{"compound": "Co3Ru", "space_group": "P6_3/mmc", "method": "ML-DFT (r2SCAN)", "plasma frequency ωp [eV]": 4.56}
{"compound": "Sr6Ca3MnCr2O18", "space_group": "Cm", "method": "ML-r2SCAN+U", "plasma frequency ωp [eV]": 0.41}
{"compound": "Hf2V2Te9Mo", "space_group": "P-6m2", "method": "ML-r2SCAN+rVV10", "plasma frequency ωp [eV]": 0.84}
{"compound": "Ba3TaV3Se11", "space_group": "P2", "method": "ML-r2SCAN+rVV10", "plasma frequency ωp [eV]": 0.72}
{"compound": "Sr2Ag3Zn4Ba", "space_group": "P-4m2", "method": "ML-DFT (r2SCAN)", "plasma frequency ωp [eV]": 3.99}
{"compound": "La6ZnCu2Ge9Au12", "space_group": "P-4m2", "method": "ML-DFT (r2SCAN)", "plasma frequency ωp [eV]": 3.71}
{"compound": "La4Co", "space_group": "I4/mmm", "method": "ML-DFT (r2SCAN)", "plasma frequency ωp [eV]": 3.13}
{"compound": "PdCu5Au2", "space_group": "P63mc", "method": "ML-DFT (r2SCAN)", "plasma frequency ωp [eV]": 6.47}
{"compound": "Eu2Sc3", "space_group": "Fdd2", "method": "ML-DFT (r2SCAN)", "plasma frequency ωp [eV]": 1.17}
{"compound": "Y6RhIr3", "space_group": "P2_1/m", "method": "ML-DFT (r2SCAN)", "plasma frequency ωp [eV]": 2.09}
{"compound": "Ti4BP", "space_group": "P4/mmm", "method": "ML-DFT (r2SCAN)", "plasma frequency ωp [eV]": 3.02}
{"compound": "HfZrAg2", "space_group": "P4mm", "method": "ML-DFT (r2SCAN)", "plasma frequency ωp [eV]": 4.01}
{"compound": "Sr3In2Bi2RuRh", "space_group": "C2/m", "method": "ML-DFT (r2SCAN)", "plasma frequency ωp [eV]": 2.56}
{"compound": "Zn10Si6Te", "space_group": "I-42m", "method": "ML-DFT (r2SCAN)", "plasma frequency ωp [eV]": 2.57}
{"compound": "YZrRh4Al2", "space_group": "P4/mmm", "method": "ML-DFT (r2SCAN)", "plasma frequency ωp [eV]": 3.69}
{"compound": "Pt2AuPb4", "space_group": "R-3m", "method": "ML-DFT (r2SCAN)", "plasma frequency ωp [eV]": 5.48}
{"compound": "La2CoSi2", "space_group": "C2/m", "method": "ML-DFT (r2SCAN)", "plasma frequency ωp [eV]": 1.62}
{"compound": "Ba3ZnNi7As2", "space_group": "Fmm2", "method": "ML-DFT (r2SCAN)", "plasma frequency ωp [eV]": 2.20}
{"compound": "La2Ni5Zn12", "space_group": "R-3m", "method": "ML-DFT (r2SCAN)", "plasma frequency ωp [eV]": 3.32}
{"compound": "Dy6RuCd5", "space_group": "Cmmm", "method": "ML-r2SCAN, from the Fermi surface", "⟨ħω_p⟩ [eV]": 3.15}
{"compound": "Hf6ZrSc2GaPd12", "space_group": "C2/c", "method": "ML-DFT (r2SCAN)", "plasma frequency ωp [eV]": 3.09}
{"compound": "La4RhPt", "space_group": "Imm2", "method": "ML-DFT (r2SCAN)", "plasma frequency ωp [eV]": 2.32}
{"compound": "Zr6CoPd2", "space_group": "P-62m", "method": "ML-DFT (r2SCAN)", "plasma frequency ωp [eV]": 2.97}
{"compound": "Cr4Ir6W2C3", "space_group": "R-3m", "method": "ML-DFT (r2SCAN)", "plasma frequency ωp [eV]": 3.44}
{"compound": "Fe2TiSb", "space_group": "I4/mmm", "method": "ML-DFT (r2SCAN)", "plasma frequency ωp [eV]": 3.29}
{"compound": "Ti11Fe4Zn9", "space_group": "Cmmm", "method": "ML-DFT (r2SCAN)", "plasma frequency ωp [eV]": 2.13}
{"compound": "SrMg49Cu9Ir15", "space_group": "Pnma", "method": "ML-DFT (r2SCAN)", "plasma frequency ωp [eV]": 2.82}
{"compound": "In5Zn6", "space_group": "Immm", "method": "ML-DFT (r2SCAN)", "plasma frequency ωp [eV]": 7.37}
{"compound": "YNi47Cu16", "space_group": "I4/mmm", "method": "ML-DFT (r2SCAN)", "plasma frequency ωp [eV]": 4.31}
{"compound": "NiCu3", "space_group": "P6_3/mmc", "method": "ML-DFT (r2SCAN)", "plasma frequency ωp [eV]": 5.88}
{"compound": "Nd2SnSb", "space_group": "Cmcm", "method": "ML-r2SCAN, from the Fermi surface", "⟨ħω_p⟩ [eV]": 2.48}
{"compound": "Hf2NiPdAg2In2", "space_group": "P-4m2", "method": "ML-DFT (r2SCAN)", "plasma frequency ωp [eV]": 3.93}